amorphous Sb8Ga2Si8Se82 by ML-HSE06 (remark: a learned potential made the glass) → estimated gap without tail states 2.01 eV